# Estimates from a network trained on simulations for known or invented materials (not calculations)

CaMnSbAs2 (Pbcm)
functional: ML-r²SCAN
modulus of rigidity: 26.8 GPa

NiLi7V7O24(PO4) (P1)
functional: ML-r2SCAN+U
modulus of rigidity: 25.4 GPa

La8CoRh2Au (P2/m)
functional: ML-r²SCAN
modulus of rigidity: 12.8 GPa

Be$_3$TeSe$_2$ (#169)
functional: ML-r2SCAN+rVV10
modulus of rigidity: 51 GPa

AlRh$_5$Mg$_2$Si$_2$ (#127)
functional: ML-r²SCAN
modulus of rigidity: 84 GPa

Cu5(WO3)4Br2 (C2/c)
functional: ML-r2SCAN+U+rVV10
modulus of rigidity: 31.9 GPa

Pb$_4$In$_3$GaO$_{16}$B$_4$ (#2)
functional: ML-r2SCAN+U+rVV10
modulus of rigidity: 37.4 GPa

NbTa$_2$Y$_3$B$_9$ (#139)
functional: ML-r²SCAN
modulus of rigidity: 167 GPa

Th$_2$NS (#166)
functional: ML-GGA-PBEsol
modulus of rigidity: 66 GPa

SrTm2Te4 (Cmcm)
functional: ML-r2SCAN+rVV10
modulus of rigidity: 22.2 GPa

Sn$_4$Ga$_{12}$MgK$_3$Sb$_{11}$ (#70)
functional: ML-r2SCAN+rVV10
modulus of rigidity: 23.6 GPa

ZrHf$_2$P (#63)
functional: ML-r²SCAN
modulus of rigidity: 78 GPa

Bi7InTe8 (Fm-3m)
functional: ML-r2SCAN+rVV10
modulus of rigidity: 19.2 GPa

Zr$_3$Y$_3$SeS$_4$ (#12)
functional: ML-r²SCAN
modulus of rigidity: 50 GPa

Pd$_8$Ru (#139)
functional: ML-r²SCAN
modulus of rigidity: 64 GPa

Li2Ca3Mg2P4 (P-3m1)
functional: ML-r2SCAN+rVV10
modulus of rigidity: 46.5 GPa

LiCsSbAsO$_6$ (#5)
functional: ML-r2SCAN+rVV10
modulus of rigidity: 27.1 GPa

Ra3Mg2Ge4P10 (P321)
functional: ML-r²SCAN
modulus of rigidity: 33.5 GPa

WHgO$_4$ (#29)
functional: ML-r²SCAN
modulus of rigidity: 33.9 GPa

NbMo2RuS4I (R3m)
functional: ML-r2SCAN+rVV10
modulus of rigidity: 36.4 GPa

BaSc9Al2Sb3O25 (Imm2)
functional: ML-r²SCAN
modulus of rigidity: 79 GPa

PtIr (#12)
functional: ML-r²SCAN
modulus of rigidity: 126 GPa

Ta$_7$Si$_4$Sn (#99)
functional: ML-r²SCAN
modulus of rigidity: 108 GPa

Zn$_3$Mg$_3$Ca$_4$HF$_{21}$ (#119)
functional: ML-r²SCAN
modulus of rigidity: 36.4 GPa

Al$_2$Co$_3$Zr (#123)
functional: ML-r²SCAN
modulus of rigidity: 99 GPa

BiTiSb (#180)
functional: ML-r2SCAN+rVV10
modulus of rigidity: 52 GPa

Ca$_2$Ge (#12)
functional: ML-r²SCAN
modulus of rigidity: 21.9 GPa

AlRuFeCr (#216)
functional: ML-r²SCAN
modulus of rigidity: 96 GPa

SnMg$_2$I$_6$ (#162)
functional: ML-r2SCAN+rVV10
modulus of rigidity: 9.4 GPa

CuMn$_2$TiO$_7$ (#186)
functional: ML-r2SCAN+U
modulus of rigidity: 81 GPa

Ca$_3$Ba$_3$Ge$_2$Se$_8$ (#122)
functional: ML-r2SCAN+rVV10
modulus of rigidity: 22.8 GPa

Pd$_2$IrSc$_3$ (#164)
functional: ML-r²SCAN
modulus of rigidity: 45.2 GPa